{"compound": "CaPt3Te", "space_group": "P4mm", "method": "ML-DFT (r2SCAN)", "elastic stiffness C66 [GPa]": 48.7}
{"compound": "YAgAsF", "space_group": "P4/nmm", "method": "ML-DFT (r2SCAN)", "elastic stiffness C66 [GPa]": 47.9}
{"compound": "La3Zn8In3", "space_group": "Immm", "method": "ML-DFT (r2SCAN)", "elastic stiffness C66 [GPa]": 47.4}
{"compound": "Pb2V5Se12", "space_group": "P2/c", "method": "ML-r²SCAN+U", "elastic stiffness C66 [GPa]": 18.8}
{"compound": "Y4In5Al2", "space_group": "P2/m", "method": "ML-DFT (r2SCAN)", "elastic stiffness C66 [GPa]": 47.9}
{"compound": "TaTe4", "space_group": "P4/ncc", "method": "ML-r²SCAN+rVV10", "elastic stiffness C66 [GPa]": 28.8}
{"compound": "NbIr4Zn2Rh", "space_group": "P4/mmm", "method": "ML-DFT (r2SCAN)", "elastic stiffness C66 [GPa]": 97.2}
{"compound": "Se2NiAg3Si4", "space_group": "P-4m2", "method": "ML-DFT (r2SCAN)", "elastic stiffness C66 [GPa]": 26.1}
{"compound": "Ga2BMnO6", "space_group": "C2/c", "method": "ML-r²SCAN+U", "elastic stiffness C66 [GPa]": 68.7}
{"compound": "Y2MgGe6Ir3W3", "space_group": "I4", "method": "ML-DFT (r2SCAN)", "elastic stiffness C66 [GPa]": 87.9}
{"compound": "YPtAu2", "space_group": "I4/mmm", "method": "ML-DFT (r2SCAN)", "elastic stiffness C66 [GPa]": 60.1}
{"compound": "Ca3In2Ge3", "space_group": "Pnma", "method": "ML-DFT (r2SCAN)", "elastic stiffness C66 [GPa]": 36.8}